These calculated values have been blurred a little, so none is exact

corundum Al₂O₃, zirconium–vacancy pair moving on the aluminum sublattice, doubly negative
functional: approximate HSE06 hybrid DFT
3D migration barrier: 2.38 eV

GaSb, Hᵢ migration, singly negative
functional: approximate r2SCAN meta-GGA
3D migration barrier: 1.02 eV

beta-Si₃N₄, vacancy–titanium defect pair (v_{N}–Ti_{Si})
functional: approximate HSE06 hybrid DFT
(-/2-) defect level above the top of the valence band: 3.99 eV

tetragonal SrTiO₃, lanthanum–fluorine defect pair (La_{Sr}–F_{O})
functional: approximate HSE06 hybrid DFT
remark: sensitive to the host's soft mode; the perfect host can distort, which the reference lacks
binding energy Eb for neutral pair from neutral constituents (> 0 is attractive): -0.4 eV

GaN, scandium–arsenic defect pair (Sc_{Ga}–As_{N})
functional: approximate HSE06 hybrid DFT
binding energy Eb for neutral pair from neutral constituents (> 0 is attractive): 0.51 eV

A-type La₂O₃, silicon–germanium defect pair (Si_{La}–Ge_{La})
functional: approximate HSE06 hybrid DFT
(0/2-) defect level above the top of the valence band: 4.8 eV

InP, cadmium–carbon defect pair (Cd_{In}–C_{P})
functional: approximate HSE06 hybrid DFT
remark: C_P–Cd_In can rearrange into a lower defect
binding energy Eb for neutral pair from neutral constituents (> 0 is attractive): -0.65 eV

3C-SiC (F-43m), C on Si's site next to C on Si's site
functional: approximate HSE06 hybrid DFT
binding energy Eb for Fermi level at the valence band maximum (> 0 is attractive): 0.39 eV

Si, nitrogen–germanium defect pair (Nᵢ–Ge_{Si})
functional: approximate HSE06 hybrid DFT
(0/-) defect level above the top of the valence band: 0.99 eV

polar orthorhombic HfO₂, Beᵢ migration, doubly positive
functional: approximate r2SCAN meta-GGA
migration barrier along [0 0 1]: 0.98 eV

ZnTe, beryllium–vacancy pair moving on the zinc sublattice, doubly negative
functional: approximate r2SCAN meta-GGA
3D migration barrier: 1.5 eV

HfZrO₄ (Pc, monoclinic), titanium–gallium defect pair (Ti_{Hf}–Ga_{Hf}), modeled as an ordered alloy
functional: approximate HSE06 hybrid DFT
remark: the host may rearrange around Ga_Hf–Ti_Hf(+2); the host may rearrange around Ga_Hf(+1)
binding energy Eb for Ga_{Hf}• + Ti_{Hf}• -> (Ga_{Hf}-Ti_{Hf})•• (> 0 is attractive): 0.26 eV

β-Ga₂O₃ (C2/m, monoclinic), germanium–carbon defect pair (Ge_{Ga}–C_{O})
functional: approximate HSE06 hybrid DFT
(0/-) defect level above the top of the valence band: 3.77 eV

BN (F-43m), Ti migration by the vacancy mechanism, zinc-blende, on B's site, paired with a vacancy of B, charge -2
functional: approximate r2SCAN meta-GGA
3D migration barrier: 4.58 eV

LaAlO3 (R-3c), S migration by the vacancy mechanism, rhombohedral, on O's site, paired with a vacancy of O, charge +2
functional: approximate HSE06 hybrid DFT
3D migration barrier: 1.44 eV

bulk 2H-WSe₂, Oᵢ migration, net charge 0
functional: approximate r2SCAN meta-GGA
ΔEm for migration in the (0 0 1) plane: 1.86 eV

monoclinic ZrO₂ (P2₁/c, monoclinic), hydrogen–chlorine defect pair (Hᵢ–Cl_{O})
functional: approximate HSE06 hybrid DFT
remark: at or just beyond a band edge in HSE06
(-/2-) defect level above the top of the valence band: 4.8 eV

α-quartz SiO₂, Bᵢ migration, triply positive
functional: approximate HSE06 hybrid DFT
migration barrier along [0 0 1]: 0.6 eV

GaP, vacancy–zinc defect pair (v_{Ga}–Zn_{Ga})
functional: approximate HSE06 hybrid DFT
remark: Zn_Ga–v_Ga(-1) can rearrange into a lower defect; the host may rearrange around Zn_Ga–v_Ga(-1); Zn_Ga–v_Ga can rearrange into a lower defect; v_Ga can rearrange into a lower defect
binding energy Eb for Zn_{Ga}′ + v_{Ga}× -> (Zn_{Ga}-v_{Ga})′ (> 0 is attractive): 0.59 eV

zinc-blende CdTe (F-43m), vacancy of Te next to interstitial H
functional: approximate HSE06 hybrid DFT
binding energy Eb for v_{Te}× + Hᵢ• -> (v_{Te}-Hᵢ)• (> 0 is attractive): 1.95 eV

zircon-type HfSiO₄, vacancy–aluminum defect pair (v_{O}–Al_{Si})
functional: approximate HSE06 hybrid DFT
binding energy Eb for neutral pair from neutral constituents (> 0 is attractive): 3.88 eV

zinc-blende SiGe (F4̄3m, cubic), fluorine–boron defect pair (Fᵢ–B_{Si}), modeled as an ordered alloy
functional: approximate HSE06 hybrid DFT
remark: B_Si–F_i(0) can rearrange into a lower defect; B_Si–F_i can rearrange into a lower defect
(0/2-) defect level above the top of the valence band: 0.41 eV

rhombohedral YOF, Snᵢ migration, net charge +4
functional: approximate r2SCAN meta-GGA
remark: The r2SCAN search in the smaller supercell gave a path whose top lies 0.7 eV above this path's highest saddle in that same cell; In r2SCAN a form with the displaced host atom further from the guest, or the host further rearranged, lies up to 0.1 eV below the lowest compact form; In r2SCAN the search met a form with two or more host atoms on other elements' sites, 3.7 eV under the path's top; The r2SCAN search in 96 sites also met a path whose top is at only about 2.3 eV; The lowest form's or the saddle's largest moves, in the smaller cell and then in HSE06, add up to over 0.8 Å, so HSE06's value is less sure
ΔEm for migration in the (0 0 1) plane: 2.68 eV

zircon-type ZrSiO₄, vacancy–nitrogen defect pair (v_{O}–N_{O})
functional: approximate HSE06 hybrid DFT
(3+/2+) defect level above the top of the valence band: 1.12 eV